# A fitted model's guesses for known or invented materials (not first-principles results)

| formula | symmetry | case | method | remark | result |
|---|---|---|---|---|---|
| Er2MgS4 | Fd-3m | - | ML-r²SCAN+rVV10 | - | shear elastic modulus 28 GPa |
| NiAl(110)/GaPO4(01−12) interface | - | - | ML-r²SCAN+rVV10 with HSE06 band edges | - | electron injection barrier 2.3 eV |
| Na4HgI4 | P4122 | - | ML-r²SCAN+rVV10 | - | electron effective mass m* 1.0 m0 |
| GeC (germanium carbide) | P63mc, no. 186 | Sb substitutional on Ge | an ML model of the study of a defect (r²SCAN, against HSE06's band edges) | further charges may be stable | defect formation energy E_f (EF at midgap, most favorable chemical potentials) 2.1 eV |